Output of a DFT surrogate for materials that may not exist (not simulated directly)

Q: What does ML-r²SCAN give for orthorhombic AgCo2Zn6 [Immm]?
A: The rigidity modulus is 41 GPa.